Machine-learning estimates, not calculations

ML-estimated HSE06 gives the first-neighbour pair formed by substitutional Ca on the Zr site and a single Na interstitial in monoclinic ZrO2 (P21/c) a pair binding energy at total charge -1 of 0.67 eV.
surrogate HSE06 gives the Al-on-Ga substitution next to Te substituting for As in zinc-blende GaAs a binding energy for all-neutral constituents of -0.01 eV.
surrogate HSE06 predicts that a V_Ge vacancy next to interstitial Na in diamond-cubic Ge (Fd-3m) has a binding energy for v_Ge(-1) + Na_i(+1) → v_Ge–Na_i(0) of 0.72 eV.
estimated DFT-HSE06 predicts that a complex of vanadium on a lattice site and N on a lattice site in Si has a binding energy (positive if they attract) (Fermi level at the conduction band's bottom) of 1.47 eV.